Output of a DFT surrogate for possibly hypothetical materials:

| Formula | Symmetry | Case | Functional | Remark | Defect formation energy E^f for a mid-gap Fermi level [eV] |
|---|---|---|---|---|---|
| HgMg₃S₄ | I4̄2m | N_{S}, growth conditions giving the lowest defect formation energy | ML-r2SCAN+rVV10 with HSE06 band edges | further charges may be stable | 3.62 |
| Ag₃SbS₄ | Pmn2₁ | Agᵢ, growth conditions giving the lowest defect formation energy | ML-r2SCAN with HSE06 band edges | further charges may be stable | 0.44 |
| Na₃AsSe₄ | I4̄3m | v_{As}, growth conditions giving the lowest defect formation energy | ML-r2SCAN+rVV10 with HSE06 band edges | further charges may be stable | 1.56 |
| HgSe | P3₂21 | Hg_{Se}, growth conditions giving the lowest defect formation energy | ML-r2SCAN+rVV10 with HSE06 band edges | further charges may be stable | 0.79 |
| SnSrB₂S₆ | R3̄ | O_{S}, growth conditions giving the lowest defect formation energy | ML-r2SCAN+rVV10 with HSE06 band edges | further charges may be stable | 0.88 |
| Al₃CsSb₂Te₂ | P4₂/mmc | v_{Te}, growth conditions giving the lowest defect formation energy | ML-r2SCAN+rVV10 with HSE06 band edges | further charges may be stable | 1.72 |
| HfV2O7 | Pa-3 | interstitial H, in the growth that favours it most | ML-r2SCAN with HSE06 band edges | further charges may be stable | -0.39 |
| ZrO₂ | Pbca | Ho_{Zr}, growth conditions giving the lowest defect formation energy | ML-r2SCAN with HSE06 band edges | further charges may be stable | -0.01 |
| UPbS₄ | Pbcm | U_{Pb}, growth conditions giving the lowest defect formation energy | ML-r2SCAN with HSE06 band edges | further charges may be stable | 0.49 |
| SrGeO3 | P-1 | Te on O's site, in the growth that favours it most | ML-r2SCAN with HSE06 band edges | further charges may be stable | 1.65 |
| Cu₂PSe₃ | Pnnm | F_{Se}, growth conditions giving the lowest defect formation energy | ML-r2SCAN+rVV10 with HSE06 band edges | further charges may be stable | 1.20 |
| Ga₂Na₂GeS₆ | Pbcn | v_{Na}, growth conditions giving the lowest defect formation energy | ML-r2SCAN with HSE06 band edges | further charges may be stable | 0.24 |